Properties predicted by machine learning for real and hypothetical materials (not first-principles results):

ScTiB4 (P6/mmm, hexagonal) by ML-r2SCAN meta-GGA -> electron-phonon resistivity at 300 K 7 μΩ-cm
Sc4C3 (R-3m) by ML-r2SCAN meta-GGA -> electron-phonon resistivity at 300 K 60 μΩ-cm
Li3Ge2 (R-3m, rhombohedral) by ML-r2SCAN meta-GGA -> electron-phonon resistivity at 300 K 20 μΩ-cm
Li6Fe7Co7As8 (Amm2, orthorhombic) by ML-r2SCAN meta-GGA -> electron-phonon resistivity at 300 K 92 μΩ-cm
PdCuAl3 (Cmcm) by ML-r2SCAN meta-GGA -> electron-phonon resistivity at 300 K 9 μΩ-cm
Y3TiGa12 (P4/mmm) by ML-r2SCAN meta-GGA -> electron-phonon resistivity at 300 K 21 μΩ-cm
SrFeAgP (P4/nmm) by ML-r2SCAN meta-GGA -> electron-phonon resistivity at 300 K 37 μΩ-cm
DyZnGe (P-6m2) by ML-r2SCAN meta-GGA -> electron-phonon resistivity at 300 K 29 μΩ-cm
AlZnW (Pbcn, orthorhombic) by ML-GGA-PBEsol -> electron-phonon resistivity at 300 K 21 μΩ-cm
Sm3TaN4 (C2/c) by ML-GGA-PBEsol -> electron-phonon resistivity at 300 K 32 μΩ-cm
Ho4Al9Co3Ag3Ir (I23) by ML-r2SCAN meta-GGA -> electron-phonon resistivity at 300 K 54 μΩ-cm
SrMg6MnIn3O4 (C2) by ML-GGA-PBEsol -> electron-phonon resistivity at 300 K 43 μΩ-cm
ordered Hf0.75Zr0.25N (R-3m, rhombohedral) by ML-r2SCAN meta-GGA -> electron-phonon resistivity at 300 K 17 μΩ-cm
Mo3N4 (Pbcm, orthorhombic) by ML-r2SCAN meta-GGA -> electron-phonon resistivity at 300 K 57 μΩ-cm
Y4MnZn (C2/c, monoclinic) by ML-PBEsol + SOC -> electron-phonon resistivity at 300 K 196 μΩ-cm
Ti13S24 (P-1, triclinic) by ML-GGA-PBEsol -> electron-phonon resistivity at 300 K 152 μΩ-cm
CaMgZn4Al4Si4 (P-6m2) by ML-r2SCAN meta-GGA -> electron-phonon resistivity at 300 K 18 μΩ-cm
Y2RuAs4Ge2 (I4/mmm, tetragonal) by ML-r2SCAN meta-GGA -> electron-phonon resistivity at 300 K 46 μΩ-cm
Gd2Rh2Pb (Cmmm) by ML-r2SCAN meta-GGA -> electron-phonon resistivity at 300 K 32 μΩ-cm
Zr2SrBN (R3m, rhombohedral) by ML-GGA-PBEsol -> electron-phonon resistivity at 300 K 23 μΩ-cm
InRuB4 (Pmmn, orthorhombic) by ML-GGA-PBEsol -> electron-phonon resistivity at 300 K 23 μΩ-cm
MnAs2O6 (P42/mnm, tetragonal) by ML-GGA-PBEsol -> electron-phonon resistivity at 300 K 37 μΩ-cm
GdIr2 (P63/mmc, hexagonal) by ML-r2SCAN meta-GGA -> electron-phonon resistivity at 300 K 75 μΩ-cm
CuAuZn2 (Fm-3m, cubic) by ML-r2SCAN meta-GGA -> electron-phonon resistivity at 300 K 6 μΩ-cm
CaPu6In3Cu2Pt6 (P4/mbm) by ML-r2SCAN meta-GGA -> electron-phonon resistivity at 300 K 113 μΩ-cm
Na2Au2Zn (I4/mmm, tetragonal) by ML-PBEsol + SOC -> electron-phonon resistivity at 300 K 15 μΩ-cm
V4FeH4Rh (Cc, monoclinic) by ML-r2SCAN meta-GGA -> electron-phonon resistivity at 300 K 48 μΩ-cm
Si3SnN (Cmcm, orthorhombic) by ML-r2SCAN meta-GGA -> electron-phonon resistivity at 300 K 31 μΩ-cm
Gd2Y4Zn3BN2 (P21/m, monoclinic) by ML-GGA-PBEsol -> electron-phonon resistivity at 300 K 118 μΩ-cm
PrThCo2PN (Pc) by ML-r2SCAN meta-GGA -> electron-phonon resistivity at 300 K 76 μΩ-cm
ZrNi4P2 (P42/mnm, tetragonal) by ML-r2SCAN meta-GGA -> electron-phonon resistivity at 300 K 45 μΩ-cm
La2Ir2Ga (Immm, orthorhombic) by ML-GGA-PBEsol -> electron-phonon resistivity at 300 K 90 μΩ-cm